Properties predicted by machine learning for possibly hypothetical materials (not calculations).

Sr₄Ga₄Te₅Se₅ (No. 4), at 300 kelvin | ML-r²SCAN+rVV10 | lattice thermal conductivity without isotope scattering: 0.53 W m-1 K-1
TiZrO4 (P-1), interstitial O | ML-r²SCAN with HSE06 band edges (remark: further charges may be stable) | ε(0/+) − Ev: 1.25 eV
chalcopyrite MgGeP₂, Mgᵢ migration, ion charge: 2, path: the easiest | ML-r²SCAN on a learned potential's paths | barrier height for migration: 0.44 eV
SbMg in contact with a-Al₂O₃ | ML-r2SCAN meta-GGA (remark: a learned potential made the glass; this method failed a lab check) | metal gate effective work function: 3.63 eV
SrPd4P6 (C2/c) | ML-r2SCAN meta-GGA | E_form: -0.69 eV/atom
Ac2CoO4 (I4/mmm) | ML-r2SCAN meta-GGA | effective hole mass: 1.57 mₑ
SrSnO₃/NaTaO₃ heterojunction (substrate: LaScO₃(001)) | an ML model of a dielectric-dependent hybrid+SOC (remark: this method failed a lab check) | conduction-band offset (NaTaO₃ minus SrSnO₃): 0.19 eV
LaB₆ (111)/trigonal Si₃N₄ (101̄0) stack | ML-r²SCAN+rVV10 (remark: this method failed a lab check) | ideal work of separation: 2.13 J/m2
Sc₃Rh₂PdSn₃ (No. 189) | ML-DFT (PBEsol) | estimated electronic band gap: 0.00 eV
amorphous Ga29Sb22Si29S20 | ML-r2SCAN meta-GGA (remark: a learned potential made the glass) | static dielectric constant: 18.6
Ca2Nb6Fe7SiIr3 (P-1) | ML-r2SCAN meta-GGA | estimated electronic band gap: 0.00 eV
SrCaRh₂Sb₂ (No. 164) | ML-r2SCAN meta-GGA | ħω_p: 4.52 eV
Li7TaO6 (R3) | ML-r²SCANh (remark: without LO-TO splitting) | highest phonon wavenumber at q = 0 (without LO–TO splitting): 775 cm⁻¹
Sc₂Mg₃Cu₂ (No. 65) | ML-r2SCAN meta-GGA | intrinsic resistivity at 300 K: 24.3 micro-ohm cm
NaAlSn (P4/nmm) | ML-r2SCAN meta-GGA | E_form: -0.15 eV/atom
SrCaTi2O6 (P4/mmm) | ML-HSE06 with spin-orbit coupling where it matters, over all directions | average electron effective mass: 0.70 mₑ